Ni2NbTi [P4/mmm] by ML-r2SCAN+rVV10 -> modulus of rigidity 54 GPa
a-Nb0.7B0.3Te1.59N0.18/GaN interface by ML-r2SCAN with hybrid band edges (remark: a learned potential made the glass; this method failed a lab check) -> electron tunneling barrier 0.92 eV
ThCe3Si4O16 [P-1], (02-3) surface, from the bulk band edges by ML-DFT (r2SCAN) -> ionization potential (IP) 7.39 eV
Zn2CaF6 [P42/mnm], (110) surface by ML-DFT (r2SCAN) -> ionization potential (IP) 8.23 eV
a-SiO2/TmO_x/a-HfO2 (3.6×10¹⁴ Tm atoms/cm² in the interlayer) by ML-DFT (r2SCAN) (remark: a learned potential made the glass; this method failed a lab check; the HfO2 is largely crystalline) -> ΔV_th -0.244 V
PdY2Si3 [Fmmm], (102) surface by ML-DFT (r2SCAN) -> WF 3.89 eV
Na3V2Cu9Ag15F42 [P-4] by ML-r2SCAN+U -> modulus of rigidity 13.1 GPa
UCu2Sr2S5 [C2/m] by ML-DFT (r2SCAN) (remark: without LO-TO splitting) -> highest optical phonon frequency at Γ 327 cm-1
F-43m CdSe(110) on Fm-3m GeTe(110) by ML-r2SCAN+rVV10 with HSE06 band edges -> barrier height for holes going from CdSe to GeTe -1.49 eV
orthorhombic Zr2WO12P2, point defect C_O by ML-r2SCAN with HSE06 band edges (remark: further charges may be stable) -> (−1/0) thermodynamic transition level above the valence band edge 3.25 eV
Ag2B4S7 [P-1] by ML-hybrid DFT (HSE06) -> predicted electronic band gap 3.09 eV
BeGeP2 [P-4m2] by ML-DFT (r2SCAN) -> directionally averaged lattice thermal conductivity κ_l at 300 K for a monoisotopic composition (Peierls–Boltzmann equation, r2SCAN) 104 W/mK
CuZn(110) on WSi2(101) (molybdenum disilicide structure) by ML-r2SCAN+rVV10 (remark: this method failed a lab check) -> work of separation W_sep 2.90 J/m²
two-layer CaI2(H2O)2 by ML-r2SCAN+rVV10 (remark: this method failed a lab check) -> ideal work of separation 0.326 J/m²
InY2CaO5I [P4/nmm] by ML-hybrid DFT (HSE06) -> predicted electronic band gap 3.08 eV
amorphous Si45Al30La17Sr8 oxide by ML-r2SCAN+rVV10 (remark: a learned potential made the glass) -> Young's modulus E 79 GPa
C12H8F2CoN4S2 [P-1] by ML-r2SCAN+rVV10 -> m_h* 12.3 m_0
cubic CoAl(110) grown on tetragonal InGaAs2(112) [zincblende (110)] by ML-r2SCAN+rVV10 (remark: this method failed a lab check) -> work of separation W_sep 1.94 J/m²
Hf0.43Sr0.28Zr0.2Te0.09O1.72 glass by ML-DFT (r2SCAN) (remark: a learned potential made the glass) -> total dielectric constant (electronic + ionic) 16.9
PbCaTe2 [R-3m], (10-17) surface by ML-r2SCAN+rVV10 -> surface formation energy 0.47 J/m²
YMg3Si5Ni4Ir3 [R3m], (0001) surface by ML-DFT (r2SCAN) -> DFT-r2SCAN adsorption energy of atomic nitrogen -0.59 eV
Al35Si32Te33 glass by ML-r2SCAN with HSE06's shift (remark: a learned potential made the glass; this method failed a lab check) -> predicted E_Tauc 1.25 eV
VNbBa2S6 [C2/m], (110) surface by ML-DFT (r2SCAN) -> surface formation energy 0.43 J/m²
Bi2Cu3Fe3Sc4O15 [I4/mmm] by ML-HSE06, on the structure from r2SCAN+U -> clamped-ion dielectric permittivity ε(∞) 5.47
RaTiO3 [P-1], temperature: 300 by ML-DFT (r2SCAN) -> directionally averaged lattice thermal conductivity κ_l at 300 K for a monoisotopic composition (Peierls–Boltzmann equation, r2SCAN) 1.23 W/mK
HgNaPO4 [Cmcm], (100) surface by ML-DFT (r2SCAN) -> surface formation energy 0.47 J/m²
KFeF5·2H2O [Imma] by ML-hybrid DFT (HSE06) -> predicted electronic band gap 4.19 eV
Mn2WF7 [C2] by ML-hybrid DFT (HSE06) -> clamped-ion dielectric permittivity ε(∞) 2.33
GaCd2AgSe4 [I4/mcm] by ML-r2SCAN+rVV10 (remark: without LO-TO splitting) -> highest optical phonon frequency at Γ 257 cm-1
PtHgLi4S4 [C2/m] by ML-HSEsol -> ε_s 10.4
RhSc [Cmcm], (001) surface by ML-RPBE -> DFT (RPBE) adsorption energy for N* -0.66 eV
CrAg3F6 [P-62m], at 300 kelvin by ML-DFT (r2SCAN) -> lattice thermal conductivity κ_pure of isotopically pure material 0.81 W/mK